OK so YGaTeO5 has an ML-estimated refractive index n of 2.0.

ML-estimated bandgap (Li2FeIrO4): 1.29 eV

In what follows, the ML-estimated thermal conductivity of TlAsP2 is taken as 1.8 W/(m K).

# room-temperature ML-estimated mean atomic volume for K1.92Rb0.08Zn3H2S3O12F4
value = '12.05 Å^3'

Meanwhile, the ML-estimated band gap of TeZn2WO7 (space group P21) is 4.1 electron volts.

Chapter 3 focuses on Zr4AlSi3 (space group I4/mcm), with an ML-estimated lattice parameter a of 6.38 Å.

A: Ca2Ru7O18 has an ML-estimated mean atomic volume of 11.20 Å³.

The ML-estimated Young modulus shown by Si5Fe6 is 303 GPa.